At the ML-r²SCAN+U level, MoCrTi2O6 (P1) (at 300 kelvin) shows a lattice thermal conductivity of 14.3 W/(m K).
At the ML-r2SCAN meta-GGA level, Rh3GaS6 (Cmc2_1) (at 300 kelvin) shows a lattice thermal conductivity of 11.3 W/(m K).
According to ML-r²SCAN+U, SrMg28CdNi2O32 (P-1) (at 300 kelvin) has a lattice thermal conductivity of 10.0 W/(m K).
At the ML-r2SCAN meta-GGA level, Ti2Co2SnTe (I-42d) (at 300 kelvin) shows a lattice thermal conductivity of 15.9 W/(m K).
According to ML-r²SCAN+U, Sr2FeScO5 (P2_1/m) (at 300 kelvin) has a lattice thermal conductivity of 3.40 W/(m K).
At the ML-r2SCAN meta-GGA level, Ti2Ru3As2 (R3m) (at 300 K) shows a lattice thermal conductivity of 10.7 W/(m K).
According to ML-r²SCAN+rVV10, K5Nd3Y2Se4S6 (R-3m) (at 300 kelvin) has a lattice thermal conductivity of 2.86 W/(m K).
According to ML-r²SCAN+rVV10, Na2LiAl2InTe6 (Pmn2_1) (at 300 kelvin) has a lattice thermal conductivity of 0.64 W/(m K).
According to ML-r²SCAN+rVV10, SbO2Br (Pnma) (at 300 K) has a lattice thermal conductivity of 5.2 W/(m K).
At the ML-r2SCAN meta-GGA level, SrMo2O4(AsO4)2 (P2_1/c) (at 300 kelvin) shows a lattice thermal conductivity of 1.51 W/(m K).
According to ML-r²SCAN+rVV10, Mg3TeS2 (Fdd2) (at 300 kelvin) has a lattice thermal conductivity of 6.3 W/(m K).
At the ML-r²SCAN+rVV10 level, GaGeAsS (P3m1) (at 300 kelvin) shows a lattice thermal conductivity of 21.0 W/(m K).